Estimates for ideal, clean interfaces

rock salt-structured HfC (001) covered by Li (110) / ML-estimated r2SCAN+rVV10 (remark: this method has passed no lab check, and failed one on pairs that react) / interface separation energy 1.75 J/m2
Pt3Si (110) deposited on YB2 (10-11) / ML-estimated r2SCAN+rVV10 / work of separation per unit area 3.53 J/m2
C2/m Nb6C5(021) on Fm-3m Cu(111) / ML-estimated r2SCAN+rVV10 / work of separation per unit area 2.79 J/m2
Co2FeAl (110) deposited on CuGaSe2 (103) / ML-estimated r2SCAN+rVV10 (remark: this method failed a lab check: work of separation) / work of separation per unit area 1.83 J/m2
VTc (110) deposited on KTbS2 (10-14) / ML-estimated r2SCAN+rVV10 (remark: this method failed a lab check: work of separation) / work of separation per unit area 1.87 J/m2
Nb3Se4 (10-10) deposited on Mg2V2O7 (001) / ML-estimated r2SCAN+rVV10 (remark: this method failed a lab check: work of separation) / work of separation per unit area 1.12 J/m2
TmNiSb (110) deposited on GeS (100) / ML-estimated r2SCAN+rVV10 / work of separation per unit area 1.14 J/m2
R-3m Ti5Al2C3(0001) on Pnnm NiSb2(010) / ML-estimated r2SCAN+rVV10 / work of separation per unit area 2.9 J/m2